A nitrogen substitutional on oxygen (NO) in post-aragonite barium carbonate (growth conditions giving the lowest defect formation energy) was studied in ML-r2SCAN with HSE06 band edges (remark: further charges may be stable), where its formation energy with Fermi level in mid gap equals 1.75 eV.

A silicon substitutional on boron (SiB) in CuBSe2 (No. 33) (growth conditions giving the lowest defect formation energy) was studied in ML-r2SCAN with HSE06 band edges (remark: further charges may be stable), where its formation energy with Fermi level in mid gap equals 1.84 eV.

Nickel on the chromium site (NiCr) in NiCoCr4S8 (No. 216) (growth conditions giving the lowest defect formation energy) was studied in ML-r2SCAN with HSE06 band edges (remark: further charges may be stable), where its formation energy with Fermi level in mid gap equals 0.55 eV.

Lithium on the holmium site (LiHo) in Li6Ho(BO3)3 (No. 14) (growth conditions giving the lowest defect formation energy) was studied in ML-r2SCAN with HSE06 band edges (remark: further charges may be stable), where its formation energy with Fermi level in mid gap equals 0.25 eV.

Interstitial H in Cu6TaNbSe8 (F-43m) (in the growth that favours it most) was studied in ML-r2SCAN with HSE06 band edges (remark: further charges may be stable), where its formation energy with Fermi level in mid gap equals 2.10 eV.

Within ML-r2SCAN+rVV10 with HSE06 band edges, Sb vacancy in InAl4Sb5 (Imm2) (in the growth that favours it most) (remark: further charges may be stable) is found to have a formation energy with Fermi level in mid gap of 2.38 eV.

Tellurium on the cadmium site (TeCd) in ordered Cd0.75Hg0.25Te (No. 121) (growth conditions giving the lowest defect formation energy) was studied in ML-r2SCAN+rVV10 with HSE06 band edges (remark: further charges may be stable), where its formation energy with Fermi level in mid gap equals 1.43 eV.

Interstitial oxygen (O_i) in Cs2SrP2O6 (No. 166) was studied in an ML model of the study of a defect (r2SCAN, against HSE06's band edges) (remark: further charges may be stable), where its defect's formation energy in mid-gap, under the growth that favours it equals 2.21 eV.

Within ML-r2SCAN with HSE06 band edges, a gallium substitutional on germanium (GaGe) in Ge(SO3)2 (No. 14) (growth conditions giving the lowest defect formation energy) (remark: further charges may be stable) is found to have a formation energy with Fermi level in mid gap of 0.95 eV.

Within ML-r2SCAN+rVV10 with HSE06 band edges, a gold substitutional on zinc (AuZn) in ordered Hg0.5Zn0.5Se (No. 8) (growth conditions giving the lowest defect formation energy) (remark: further charges may be stable) is found to have a formation energy with Fermi level in mid gap of 0.90 eV.

A nitrogen substitutional on selenium (NSe) in Y3CuGeSe7 (No. 173) (growth conditions giving the lowest defect formation energy) was studied in ML-r2SCAN with HSE06 band edges (remark: further charges may be stable), where its formation energy with Fermi level in mid gap equals 2.23 eV.

Within ML-r2SCAN with HSE06 band edges, the hydrogen interstitial (H_i) in chalcopyrite magnesium germanium diphosphide (growth conditions giving the lowest defect formation energy) (remark: further charges may be stable) is found to have a formation energy with Fermi level in mid gap of 1.53 eV.

Sr vacancy in SrHfGe3O9 (P-6c2) (in the growth that favours it most) was studied in ML-r2SCAN with HSE06 band edges (remark: further charges may be stable), where its formation energy with Fermi level in mid gap equals 2.58 eV.

Within ML-r2SCAN with HSE06 band edges, an aluminum substitutional on magnesium (AlMg) in Mg2BeS3 (No. 43) (growth conditions giving the lowest defect formation energy) (remark: further charges may be stable) is found to have a formation energy with Fermi level in mid gap of -0.43 eV.

Within an ML model of the study of a defect (r2SCAN, against HSE06's band edges), interstitial Na in YOF (R-3m) (remark: further charges may be stable) is found to have a defect's formation energy in mid-gap, under the growth that favours it of 0.39 eV.

Within an ML model of the study of a defect (r2SCAN, against HSE06's band edges), interstitial gallium (Ga_i) in GaAc3O6 (No. 2) (remark: further charges may be stable) is found to have a defect's formation energy in mid-gap, under the growth that favours it of 1.71 eV.

Within ML-r2SCAN with HSE06 band edges, nitrogen on the tantalum site (NTa) in Ta2N3F (No. 38) (growth conditions giving the lowest defect formation energy) (remark: further charges may be stable) is found to have a formation energy with Fermi level in mid gap of 6.68 eV.

Interstitial oxygen (O_i) in palladium(IV) oxide (PdO2) (No. 12) (growth conditions giving the lowest defect formation energy) was studied in ML-r2SCAN with HSE06 band edges (remark: further charges may be stable), where its formation energy with Fermi level in mid gap equals 2.13 eV.

Within ML-r2SCAN+rVV10 with HSE06 band edges, a cobalt substitutional on magnesium (CoMg) in ordered Mg0.5Zn0.5Se (No. 33) (growth conditions giving the lowest defect formation energy) (remark: further charges may be stable) is found to have a formation energy with Fermi level in mid gap of 0.22 eV.

Within ML-r2SCAN with HSE06 band edges, a fluorine monovacancy (VF) in BaAuSF (No. 67) (growth conditions giving the lowest defect formation energy) (remark: further charges may be stable) is found to have a formation energy with Fermi level in mid gap of 1.70 eV.

Within ML-r2SCAN with HSE06 band edges, an iron substitutional on calcium (FeCa) in Ca3BiN (No. 221) (growth conditions giving the lowest defect formation energy) (remark: further charges may be stable) is found to have a formation energy with Fermi level in mid gap of 1.72 eV.

Within an ML model of the study of a defect (r2SCAN, against HSE06's band edges), an aluminum substitutional on germanium (AlGe) in ordered Sn0.5Ge0.5O2 (No. 65) (remark: further charges may be stable) is found to have a defect's formation energy in mid-gap, under the growth that favours it of 0.98 eV.

Within ML-r2SCAN with HSE06 band edges, a silicon substitutional on yttrium (SiY) in yttrium aluminium monoclinic (Y4Al2O9) (No. 14) (growth conditions giving the lowest defect formation energy) (remark: further charges may be stable) is found to have a formation energy with Fermi level in mid gap of 1.37 eV.

Fe on Al's site in CuAl3Sb2Te2 (C2) was studied in an ML model of the study of a defect (r2SCAN, against HSE06's band edges) (remark: further charges may be stable), where its defect's formation energy in mid-gap, under the growth that favours it equals 1.23 eV.

Within ML-r2SCAN with HSE06 band edges, interstitial O in MgO (Fm-3m) (in the growth that favours it most) (remark: further charges may be stable) is found to have a formation energy with Fermi level in mid gap of 3.86 eV.

Within ML-r2SCAN+rVV10 with HSE06 band edges, a hydrogen substitutional on selenium (HSe) in diantimony triselenide (Sb2Se3) (No. 62) (growth conditions giving the lowest defect formation energy) (remark: further charges may be stable) is found to have a formation energy with Fermi level in mid gap of 1.15 eV.

Within ML-r2SCAN with HSE06 band edges, an oxygen monovacancy (VO) in NaIn(IO3)4 (No. 14) (growth conditions giving the lowest defect formation energy) (remark: further charges may be stable) is found to have a formation energy with Fermi level in mid gap of 1.32 eV.

Na on Zn's site in KZnScS3 (Cmcm) (in the growth that favours it most) was studied in ML-r2SCAN+rVV10 with HSE06 band edges (remark: further charges may be stable), where its formation energy with Fermi level in mid gap equals 0.36 eV.

H vacancy in LiVO2(OH)2 (P21) (in the growth that favours it most) was studied in ML-r2SCAN with HSE06 band edges (remark: further charges may be stable), where its formation energy with Fermi level in mid gap equals 1.65 eV.

Li on Ca's site in Ca24AuHf3O32 (P4/mmm) was studied in an ML model of the study of a defect (r2SCAN+rVV10, against HSE06's band edges, with one trapped carrier's self-interaction removed) (remark: further charges may be stable), where its defect's formation energy in mid-gap, under the growth that favours it equals 0.52 eV.

The sulfur interstitial (S_i) in CaScON (No. 29) was studied in an ML model of the study of a defect (r2SCAN, against HSE06's band edges) (remark: further charges may be stable), where its defect's formation energy in mid-gap, under the growth that favours it equals 3.76 eV.

Within ML-r2SCAN with HSE06 band edges, a zinc monovacancy (VZn) in Ba5ZnWN6 (No. 186) (growth conditions giving the lowest defect formation energy) (remark: further charges may be stable) is found to have a formation energy with Fermi level in mid gap of 2.14 eV.